Compound & Space group & Theory & Conduction-band effective mass [m_e] \\
\hline
Ca$_{8}$Ac$_{4}$Pa$_{3}$TaN$_{16}$ & P2$_{1}$, No. 4 & ML-r²SCAN & 1.1 \\